Predictions of a model fitted to DFT for possibly hypothetical materials (not calculations).

At the ML-DFT-HSE06 level, amorphous Se67Y33 oxide (remark: a learned potential made the glass) shows an estimated bandgap with tail states of 4.55 eV.
At the ML-DFT-r2SCAN level, Si0.5Y0.31Ti0.11Al0.08O0.98N0.55 glass (remark: a learned potential made the glass) shows an estimated bandgap with tail states of 2.41 eV.
At the ML-r²SCAN+D3 level, amorphous As24Ga13S63 (remark: a learned potential made the glass) shows an estimated bandgap without tail states of 1.85 eV.
At the ML-r²SCAN+D3 level, Se43S27As19Sb11 glass (remark: a learned potential made the glass) shows an estimated bandgap without tail states of 1.62 eV.
At the ML-DFT-r2SCAN level, amorphous Te oxynitride with 17% N (remark: a learned potential made the glass) shows an estimated bandgap with tail states of 2.02 eV.
According to ML-DFT-HSE06, Ge54S37Sb9 glass (remark: a learned potential made the glass) has an estimated bandgap without tail states of 1.62 eV.
At the ML-DFT-HSE06 level, Si0.75La0.25O1.41N0.31 glass (remark: a learned potential made the glass) shows an estimated bandgap with tail states of 4.72 eV.
At the ML-r²SCAN+D3 level, S58As22Ge20 glass (remark: a learned potential made the glass) shows an estimated bandgap without tail states of 2.17 eV.
According to ML-DFT-HSE06, amorphous Al51Sc36Ti10Si3 oxide (remark: a learned potential made the glass) has an estimated bandgap with tail states of 4.65 eV.
According to ML-DFT-HSE06, Se55Sb24Si14Te7 glass (remark: a learned potential made the glass) has an estimated bandgap without tail states of 2.19 eV.
According to ML-DFT-r2SCAN, amorphous Al45Mg44Te7Ti4 oxide (remark: a learned potential made the glass) has an estimated bandgap with tail states of 3.39 eV.
According to ML-DFT-r2SCAN, SiO2-Al2O3-Y2O3 glass (molar ratio 74.2:22:3.8) (remark: a learned potential made the glass) has an estimated bandgap with tail states of 4.65 eV.